Q: What does ML-DFT-r2SCAN give for the (11-1) surface of ZrO(OH)2 in P21/c?
A: The IP is 6.86 eV.

Task: estimate the ML-r2SCAN+rVV10 result for a (101) slab of rubidium indium antimonide (RbInSb₄) in C2.
Answer: IP 4.19 eV

Q: What does ML-r2SCAN+rVV10 give for the FeO₅V (101) surface in Pnma?
A: The IP is 7.55 eV.

Task: estimate the ML-r2SCAN+rVV10 result for the CdRb₂GeSe₄ (013) surface in Fddd.
Answer: IP 4.79 eV

Q: What does ML-r2SCAN+rVV10 give for the (101) surface of Cs2SbI5 in Pnma?
A: The IP is 5.64 eV.

Q: What does ML-r2SCAN+rVV10 give for the (110) surface of LiBr in F-43m?
A: The IP is 7.43 eV.

Q: What does ML-DFT-r2SCAN give for a (112̄0) slab of magnesium mercury telluride (MgHg₂Te₃) in P6₃mc?
A: The IP is 5.42 eV.

Task: estimate the ML-DFT-r2SCAN result for the Al₂O₂Se (100) surface in Cmc2₁.
Answer: IP 6.32 eV

Task: estimate the ML-r2SCAN+rVV10 result for a (100) slab of thallium selenide (TlSe) in I4/mcm.
Answer: IP 5.39 eV

Task: estimate the ML-r2SCAN+rVV10 result for the CdHfO₄H₂ (100) surface in C2/m.
Answer: IP 5.87 eV

Task: estimate the ML-DFT-r2SCAN result for a (110) slab of lithium cadmium indium sulfide (LiCd₂InS₄) in I4̄2m.
Answer: IP 6.43 eV

Task: estimate the ML-DFT-r2SCAN result for a (110) slab of magnesium tin sulfide (Mg₄SnS₆) in Cc.
Answer: IP 6.44 eV

Q: What does ML-DFT-r2SCAN give for a (010) slab of iron aluminum oxide (FeAlO₃) in C2/m?
A: The IP is 5.94 eV.

Task: estimate the ML-r2SCAN+rVV10 result for the (10-14) surface of CsPuS2 in R-3m.
Answer: IP 3.27 eV

Q: What does ML-DFT-r2SCAN give for the (001) surface of BiSe2 in Pbca?
A: The IP is 5.10 eV.

Q: What does ML-r2SCAN+rVV10 give for the HgF₂·H₂O (100) surface in P2₁/c?
A: The IP is 7.69 eV.